Learned estimates of DFT results (not first-principles results).

BaRh(AsO4)2 (C2/m) by ML-r2SCAN+U and HSE06 => high-frequency dielectric constant ε_∞ 3.88